Estimated by a model fitted to DFT

## MnPt(110) with a Mg(0001) overlayer
surrogate r2SCAN+rVV10 results
work of separation (WoS): 2.79 J/m²

## CaGa4O7(20-1) with a GeS(100) overlayer
surrogate r2SCAN+rVV10 results
work of separation (WoS): 1.03 J/m²

## Co2B(101) with a Ta5B6(010) overlayer
surrogate r2SCAN+rVV10 results
work of separation (WoS): 5.43 J/m²

## F-43m BP(110) on P4/nmm NaMgAs(001)
surrogate r2SCAN+rVV10 results
work of separation (WoS): 0.51 J/m²

## hexagonal GaN(10-10) with an Ir2Si(001) overlayer
surrogate r2SCAN+rVV10 results
remark: this method failed a lab check: work of separation
work of separation (WoS): 2.51 J/m²

## Cmcm YGe3(001) on Fm-3m Rh(100)
surrogate r2SCAN+rVV10 results
work of separation (WoS): 4.12 J/m²

## Ti3AlN(100) with a ScB2(0001) overlayer
surrogate r2SCAN+rVV10 results
work of separation (WoS): 4.88 J/m²

## YB2(11-20) with a MgB2(10-11) overlayer
surrogate r2SCAN+rVV10 results
work of separation (WoS): 2.45 J/m²

## Cu6Sn5(001) with a NdPt2(100) overlayer
surrogate r2SCAN+rVV10 results
work of separation (WoS): 2.73 J/m²

## SnSb2Te4(0001) with a CaCd2As2(0001) overlayer
surrogate r2SCAN+rVV10 results
work of separation (WoS): 0.5 J/m²

## Pm-3m TbHg(100) on P6/mmm NbB2(11-20)
surrogate r2SCAN+rVV10 results
work of separation (WoS): 3.5 J/m²

## PdCoO2(01-12) with a PtSi(101) overlayer
surrogate r2SCAN+rVV10 results
work of separation (WoS): 2.01 J/m²

## Nb4O5(201) with a body-centered cubic W(110) overlayer
surrogate r2SCAN+rVV10 results
work of separation (WoS): 3.1 J/m²

## R-3c ScBO3(10-14) on Cmcm Al2TiO5(010)
surrogate r2SCAN+rVV10 results
work of separation (WoS): 1.07 J/m²

## LaMg3(110) with a FePd(101) overlayer
surrogate r2SCAN+rVV10 results
work of separation (WoS): 2.94 J/m²

## HfTe2(0001) with a Mo2C(101) overlayer
surrogate r2SCAN+rVV10 results
work of separation (WoS): 1.57 J/m²

## Ba2PbO4(001) with an AlSb(110) overlayer
surrogate r2SCAN+rVV10 results
work of separation (WoS): 1.28 J/m²

## Fm-3m YP(100) on Pa-3 CuS2(100)
surrogate r2SCAN+rVV10 results
work of separation (WoS): 1 J/m²

## ThCl4(101) with a NbAs2(20-1) overlayer
surrogate r2SCAN+rVV10 results
remark: this method failed a lab check: work of separation
work of separation (WoS): 0.54 J/m²

## Ba2CaWO6(110) with an YCuS2(100) overlayer
surrogate r2SCAN+rVV10 results
work of separation (WoS): 1.06 J/m²

## Fm-3m CoSi2(110) on Pm-3m NdB6(111)
surrogate r2SCAN+rVV10 results
work of separation (WoS): 2.14 J/m²

## MnP-type PdSi(111) covered by Li(110)
surrogate r2SCAN+rVV10 results
remark: this method has passed no lab check, and failed one on pairs that react
interfacial cleavage energy: 2.34 J/m²

## I4/mmm NbPd3(112) on P-3m1 Ba5Ta4O15(0001)
surrogate r2SCAN+rVV10 results
remark: this method failed a lab check: work of separation
work of separation (WoS): 1.2 J/m²

## AgYTe2(001) with a PbTe(100) overlayer
surrogate r2SCAN+rVV10 results
work of separation (WoS): 0.4 J/m²

## Co2MnSn(110) with a V3Sb(110) overlayer
surrogate r2SCAN+rVV10 results
work of separation (WoS): 4.59 J/m²

## Al(110) with a Ho(0001) overlayer
surrogate r2SCAN+rVV10 results
work of separation (WoS): 2.79 J/m²

## NiSi2(110) with a MgAg(110) overlayer
surrogate r2SCAN+rVV10 results
work of separation (WoS): 1.87 J/m²

## Ti-terminated Mn5Si3-type Ti5Si3(10−11) covered by W(110)
surrogate r2SCAN+rVV10 results
remark: this method has passed no lab check, and failed one on pairs that react
interfacial cleavage energy: 4.18 J/m²

## F-43m ScPdSb(110) on F-43m GaP(110)
surrogate r2SCAN+rVV10 results
work of separation (WoS): 1.35 J/m²

## cubic ZnS(111)B with a PtSe2(0001) overlayer
surrogate r2SCAN+rVV10 results
remark: this method failed a lab check: work of separation
work of separation (WoS): 0.44 J/m²

## CrB-type VB(101) covered by Pd(111)
surrogate r2SCAN+rVV10 results
remark: this method has passed no lab check, and failed one on pairs that react
interfacial cleavage energy: 4.12 J/m²

## MgBe2N2(0001) with a TiGe2(010) overlayer
surrogate r2SCAN+rVV10 results
remark: this method failed a lab check: work of separation
work of separation (WoS): 0.8 J/m²